Estimated by a model fitted to DFT

At the surrogate HSE06 level, the Be–B complex (Be_Hf–B_Hf) in baddeleyite-type hafnium(IV) oxide (remark: shallow levels aren't counted) shows a transition level above valence band (-1/-3) of 1.92 eV.
At the ML-predicted HSE06 level, the O–N complex (O_C–N_Si) in 4H-carborundum (remark: shallow levels aren't counted) shows a transition level above valence band (+2/+1) of 0.48 eV.
At the surrogate HSE06 level, the vacancy–Nb complex (V_Hf–Nb_Si) in HfSiO4 (hafnium(IV) silicate) (I41/amd) (remark: shallow levels aren't counted) shows a transition level above valence band (+2/+1) of 0.55 eV.
At the estimated HSE06 level, the Sr–N complex (Sr_Al–N_O) in θ-aluminum(III) oxide (C2/m) (remark: shallow levels aren't counted) shows a transition level above valence band (-1/-2) of 3.75 eV.
At the ML-HSE06 level, the P–Ca complex (P_Zr–Ca_Si) in ZrSiO4 (zirconium(IV) silicate) (I41/amd) (remark: shallow levels aren't counted) shows a transition level above valence band (-1/-3) of 5.31 eV.
According to ML-predicted HSE06, the C–Ti complex (C_i–Ti_Hf) in HfZrO4 (hafnium zirconate) (Pc) (ordered mixed crystal) (remark: shallow levels aren't counted) has a transition level above valence band (+2/0) of 3.13 eV.
At the ML-estimated HSE06 level, Ag on Be's site next to a vacancy of Be in wurtzite BeO (P63mc) (remark: shallow levels aren't counted) shows a transition level above valence band (0/-1) of 2.01 eV.
At the ML-estimated HSE06 level, the Mn–Li complex (Mn_i–Li_i) in diamond (carbon) (remark: shallow levels aren't counted) shows a transition level above valence band (+1/0) of 3.31 eV.
According to ML-HSE06, the O–F complex (O_i–F_As) in cubic gallium monoarsenide (remark: shallow levels aren't counted) has a transition level above valence band (+2/0) of 0.64 eV.
At the estimated HSE06 level, Zr on Ca's site next to interstitial H in CaF2 (Fm-3m) (remark: shallow levels aren't counted) shows a transition level above valence band (+1/0) of 7.85 eV.
According to estimated HSE06, the Mn–Mg complex (Mn_i–Mg_Ga) in monoclinic gallium sesquioxide (remark: shallow levels aren't counted) has a transition level above valence band (+2/+1) of 1.89 eV.
According to ML-estimated HSE06, the Cu–Hf complex (Cu_i–Hf_B) in zinc-blende boron nitride (remark: shallow levels aren't counted) has a transition level above valence band (+1/0) of 3.62 eV.
According to surrogate HSE06, the Cu–Cu complex (Cu_i–Cu_i) in diamond cubic elemental silicon (Fd-3m) (remark: shallow levels aren't counted) has a transition level above valence band (+2/+1) of 0.55 eV.
According to ML-HSE06, B on Si's site next to interstitial Be in α-quartz SiO2 (P3221) (remark: shallow levels aren't counted) has a transition level above valence band (+1/-1) of 6.47 eV.
According to ML-estimated HSE06, F on O's site next to interstitial Ni in bixbyite In2O3 (Ia-3) (remark: shallow levels aren't counted) has a transition level above valence band (+3/+2) of 1.66 eV.
According to estimated HSE06, the Sn–O complex (Sn_Ge–O_Ge) in diamond-cubic germanium (Fd-3m) (remark: shallow levels aren't counted) has a transition level above valence band (-1/-2) of 0.72 eV.
According to surrogate HSE06, Fe on Ti's site next to a vacancy of Ti in anatase TiO2 (I41/amd) (remark: shallow levels aren't counted) has a transition level above valence band (+1/0) of 1.1 eV.
At the estimated HSE06 level, the Mo–Ca complex (Mo_Zr–Ca_Zr) in monoclinic zirconium(IV) oxide (remark: shallow levels aren't counted) shows a transition level above valence band (0/-1) of 3.17 eV.
According to estimated HSE06, Ga on N's site next to O on N's site in beta-Si3N4 (P63/m) (remark: shallow levels aren't counted) has a transition level above valence band (-2/-3) of 5.14 eV.
According to surrogate HSE06, the Li–Mo complex (Li_i–Mo_Sn) in alpha-tin(II) oxide (P4/nmm) (remark: shallow levels aren't counted) has a transition level above valence band (+2/+1) of 0.21 eV.
At the ML-estimated HSE06 level, the Mn–S complex (Mn_i–S_N) in wurtzite aluminium nitride (P63mc) (remark: shallow levels aren't counted) shows a transition level above valence band (0/-1) of 5.6 eV.
According to ML-predicted HSE06, the vacancy–Mo complex (V_Ga–Mo_Ga) in zinc-blende gallium monophosphide (F-43m) (remark: shallow levels aren't counted) has a transition level above valence band (-1/-2) of 1.23 eV.
According to ML-HSE06, Li on Ce's site next to interstitial Cl in ceria (CeO2) (Fm-3m) (remark: shallow levels aren't counted) has a transition level above valence band (+1/0) of 0.87 eV.
At the ML-HSE06 level, the Cl–vacancy complex (Cl_i–V_N) in wurtzite gallium mononitride (P63mc) (remark: shallow levels aren't counted) shows a transition level above valence band (+1/0) of 2.09 eV.
According to ML-predicted HSE06, the Si–Be complex (Si_Sn–Be_Sn) in rutile tin(IV) oxide (P42/mnm) (remark: shallow levels aren't counted) has a transition level above valence band (-1/-2) of 1.76 eV.
At the ML-HSE06 level, the P–Bi complex (P_Si–Bi_Ge) in zinc-blende SiGe (F-43m) (ordered mixed crystal) (remark: shallow levels aren't counted) shows a transition level above valence band (+2/+1) of 0.61 eV.
At the surrogate HSE06 level, the vacancy–Sb complex (V_S–Sb_Zn) in zinc-blende ZnS (remark: shallow levels aren't counted) shows a transition level above valence band (+1/0) of 2.19 eV.
According to ML-predicted HSE06, the Y–Ga complex (Y_La–Ga_O) in A-type lanthanum sesquioxide (remark: shallow levels aren't counted) has a transition level above valence band (-2/-3) of 4.7 eV.
According to ML-HSE06, the Li–Na complex (Li_i–Na_Cu) in cuprite red copper oxide (remark: shallow levels aren't counted) has a transition level above valence band (+1/0) of 1.94 eV.
According to ML-estimated HSE06, the Mn–F complex (Mn_i–F_O) in rock-salt magnesium monoxide (remark: shallow levels aren't counted) has a transition level above valence band (+4/+3) of 1.22 eV.